Surrogate-model predictions

Task: estimate the estimated r2SCAN+rVV10 result for W<sub>2</sub>B(211) [I4/mcm] on TbAs(100) [Fm-3m].
Answer: work per unit area to separate the interface into two free surfaces 2.57 J m⁻²

Task: estimate the estimated r2SCAN+rVV10 result for Ti<sub>8</sub>Se<sub>3</sub>(20-1) [C2/m] on NiAl(110) [Pm-3m].
Answer: work per unit area to separate the interface into two free surfaces 3.43 J m⁻²

Task: estimate the estimated r2SCAN+rVV10 result for Pnnm Zr2Se(100) on R-3m RbSmO2(10-14) (remark: this method failed a lab check: work of separation).
Answer: work per unit area to separate the interface into two free surfaces 0.84 J m⁻²

Q: What does estimated r2SCAN+rVV10 give for PdCoO<sub>2</sub>(0001) [R-3m] on RbPrSe<sub>2</sub>(0001) [R-3m] (remark: this method failed a lab check: work of separation)?
A: The work per unit area to separate the interface into two free surfaces is 1.14 J m⁻².

Task: estimate the estimated r2SCAN+rVV10 result for the interface between Zn(0001) and CeO<sub>2</sub>(110) (remark: this method failed a lab check: a work of adhesion's change between two substrates).
Answer: reversible work per unit area to separate the interface into two free surfaces 1.31 J m⁻²

Task: estimate the estimated r2SCAN+rVV10 result for GaGeTe(0001) [R-3m] on SrZn<sub>2</sub>P<sub>2</sub>(0001) [P-3m1].
Answer: work per unit area to separate the interface into two free surfaces 0.5 J m⁻²

Task: estimate the estimated r2SCAN+rVV10 result for Ru<sub>5</sub>Si<sub>3</sub>(010) [Pbam] on CaPtF<sub>6</sub>(01-12) [R-3] (remark: this method failed a lab check: work of separation).
Answer: work per unit area to separate the interface into two free surfaces 1.08 J m⁻²

Q: What does estimated r2SCAN+rVV10 give for Bi<sub>2</sub>Ru<sub>2</sub>O<sub>7</sub>(100) [Fd-3m] on PdCu<sub>3</sub>(100) [Pm-3m]?
A: The work per unit area to separate the interface into two free surfaces is 1.74 J m⁻².

Q: What does estimated r2SCAN+rVV10 give for Pt(111) [Fm-3m] on ZnO(10-10) [P6<sub>3</sub>mc] (remark: this method failed a lab check: work of separation)?
A: The work per unit area to separate the interface into two free surfaces is 1.76 J m⁻².

Q: What does estimated r2SCAN+rVV10 give for Fm-3m Th(111) on F-43m InSb(111)A (remark: this method failed a lab check: work of separation)?
A: The work per unit area to separate the interface into two free surfaces is 1.78 J m⁻².

Q: What does estimated r2SCAN+rVV10 give for Mo<sub>3</sub>Si(111) [Pm-3n] on NbAs(101) [I4<sub>1</sub>md]?
A: The work per unit area to separate the interface into two free surfaces is 3.71 J m⁻².

Task: estimate the estimated r2SCAN+rVV10 result for Fd-3m Ti2C(100) on P-6m2 NbN(10-10).
Answer: work per unit area to separate the interface into two free surfaces 2.73 J m⁻²

Q: What does estimated r2SCAN+rVV10 give for Ir<sub>2</sub>P(111) [Fm-3m] on TcP<sub>3</sub>(100) [Pnma] (remark: this method failed a lab check: work of separation)?
A: The work per unit area to separate the interface into two free surfaces is 2.92 J m⁻².

Q: What does estimated r2SCAN+rVV10 give for C2/m NbTe2(10-1) on P-6m2 LiPd(10-11)?
A: The work per unit area to separate the interface into two free surfaces is 1.17 J m⁻².

Q: What does estimated r2SCAN+rVV10 give for Cd(0001) on CoSi(001) (FeSi structure) (remark: this method has passed no lab check, and failed one on pairs that react)?
A: The reversible work per unit area to separate the interface into two free surfaces is 1.7 J m⁻².

Task: estimate the estimated r2SCAN+rVV10 result for R-3m PtCoO2(0001) on Pm-3m BaMoO3(100).
Answer: work per unit area to separate the interface into two free surfaces 3.4 J m⁻²

Task: estimate the estimated r2SCAN+rVV10 result for FeAl<sub>3</sub>Si<sub>2</sub>(100) [Pbcn] on SnF<sub>3</sub>(100) [Fm-3m] (remark: this method failed a lab check: work of separation).
Answer: work per unit area to separate the interface into two free surfaces 0.96 J m⁻²

Q: What does estimated r2SCAN+rVV10 give for Pnma CsPbBr3(010) on Fd-3m Ge(110)?
A: The work per unit area to separate the interface into two free surfaces is 0.59 J m⁻².

Q: What does estimated r2SCAN+rVV10 give for Fm-3m Au(110) on Fd-3m Bi2Ru2O7(110)?
A: The work per unit area to separate the interface into two free surfaces is 1.43 J m⁻².

Q: What does estimated r2SCAN+rVV10 give for Ru<sub>2</sub>Si(001) [Pnma] on NiAs(10-11) [P6<sub>3</sub>/mmc]?
A: The work per unit area to separate the interface into two free surfaces is 3.32 J m⁻².

Q: What does estimated r2SCAN+rVV10 give for NdPt<sub>2</sub>(100) [Fd-3m] on BaO(100) [Fm-3m] (remark: this method failed a lab check: work of separation)?
A: The work per unit area to separate the interface into two free surfaces is 1.55 J m⁻².

Task: estimate the estimated r2SCAN+rVV10 result for LaPt<sub>2</sub>(110) [Fd-3m] on LiBr(100) [Fm-3m] (remark: this method failed a lab check: work of separation).
Answer: work per unit area to separate the interface into two free surfaces 0.66 J m⁻²

Q: What does estimated r2SCAN+rVV10 give for P63/mmc Pr(0001) on P63/mmc MoSe2(0001) (remark: this method failed a lab check: work of separation)?
A: The work per unit area to separate the interface into two free surfaces is 1.28 J m⁻².

Q: What does estimated r2SCAN+rVV10 give for Nb(111) [Im-3m] on Bi<sub>2</sub>Se<sub>3</sub>(0001) [R-3m] (remark: this method failed a lab check: work of separation)?
A: The work per unit area to separate the interface into two free surfaces is 2.94 J m⁻².

Task: estimate the estimated r2SCAN+rVV10 result for LaCuOS(001) [P4/nmm] on MgAs<sub>4</sub>(100) [P4<sub>1</sub>2<sub>1</sub>2].
Answer: work per unit area to separate the interface into two free surfaces 1.35 J m⁻²

Q: What does estimated r2SCAN+rVV10 give for OsSb<sub>2</sub>(101) [Pnnm] on InGaO<sub>3</sub>(10-12) [P6<sub>3</sub>/mmc]?
A: The work per unit area to separate the interface into two free surfaces is 1.54 J m⁻².

Q: What does estimated r2SCAN+rVV10 give for NbSi<sub>2</sub>(10-10) [P6<sub>2</sub>22] on ZrN(100) [Fm-3m]?
A: The work per unit area to separate the interface into two free surfaces is 2.59 J m⁻².

Task: estimate the estimated r2SCAN+rVV10 result for Ca<sub>2</sub>ZnN<sub>2</sub>(001) [I4/mmm] on ScF<sub>3</sub>(100) [Pm-3m].
Answer: work per unit area to separate the interface into two free surfaces 0.44 J m⁻²

Q: What does estimated r2SCAN+rVV10 give for P42/nmc HfO2(001) on R-3c InF3(10-14)?
A: The work per unit area to separate the interface into two free surfaces is 1.84 J m⁻².

Task: estimate the estimated r2SCAN+rVV10 result for Pd(111) [Fm-3m] on SiO<sub>2</sub>(10-10) [P3<sub>2</sub>21] (remark: this method failed a lab check: work of separation).
Answer: work per unit area to separate the interface into two free surfaces 2.3 J m⁻²

Task: estimate the estimated r2SCAN+rVV10 result for Cu<sub>2</sub>GeTe<sub>3</sub>(121) [Imm2] on CdSe(110) [F-43m] (remark: this method failed a lab check: work of separation).
Answer: work per unit area to separate the interface into two free surfaces 0.45 J m⁻²

Task: estimate the estimated r2SCAN+rVV10 result for LaYO<sub>3</sub>(100) [Pnma] on ZnTe(110) [F-43m].
Answer: work per unit area to separate the interface into two free surfaces 1.17 J m⁻²